Task: estimate the ML-r²SCAN result for La2NiPd3Ga2 in P3m1.
Answer: reflectivity (633 nm) 49.8 %

Task: estimate the ML-r²SCAN result for PuBaGe4 in Immm, no. 71.
Answer: reflectivity (633 nm) 49.3 %

Q: What does ML-r²SCAN give for RuPdAgAl3Tb in P1, no. 1?
A: The reflectivity (633 nm) is 55.2 %.

Task: estimate the ML-r²SCAN result for La2NiB6 in Pbam.
Answer: reflectivity (633 nm) 44.9 %

Q: What does ML-r²SCAN give for Sn3IrY2 in Cm, no. 8?
A: The reflectivity (633 nm) is 55.1 %.

Task: estimate the ML-r²SCAN result for SnCu2La2Si in P3m1, no. 156.
Answer: reflectivity (633 nm) 49.3 %

Q: What does ML-r²SCAN give for In3Sc2La in P4/mmm, no. 123?
A: The reflectivity (633 nm) is 58.1 %.

Task: estimate the ML-r²SCAN result for ZnIrCa in C2/m, no. 12.
Answer: reflectivity (633 nm) 50.9 %

Q: What does ML-r²SCAN give for CrIn2Ge2Pt3 in P21/c, no. 14?
A: The reflectivity (633 nm) is 55.1 %.

Task: estimate the ML-r²SCAN result for Sn2CuLa in R-3m, no. 166.
Answer: reflectivity (633 nm) 55.8 %

Task: estimate the ML-r²SCAN result for CaRh4Ga2Sb in R-3m.
Answer: reflectivity (633 nm) 51.9 %

Task: estimate the ML-r²SCAN result for RhSn2Al12Zr2 in C2/c, no. 15.
Answer: reflectivity (633 nm) 63.4 %

Q: What does ML-r²SCAN give for InMn3Mg2Ca3 in Amm2, no. 38?
A: The reflectivity (633 nm) is 64.3 %.

Q: What does ML-r²SCAN give for Cr4Y4Ge3CS4 in P31m, no. 157?
A: The reflectivity (633 nm) is 42.2 %.

Task: estimate the ML-r²SCAN result for Ag2Ga3Zn3 in C2/m.
Answer: reflectivity (633 nm) 75.8 %

Task: estimate the ML-r²SCAN result for Ca2PtAu3Ga4 in P-4m2.
Answer: reflectivity (633 nm) 70.4 %